InNi<sub>12</sub>Ru<sub>2</sub>Pt<sub>11</sub> (Immm, No. 71) / ML-r2SCAN meta-GGA / volume: 13.3 Å³ per atom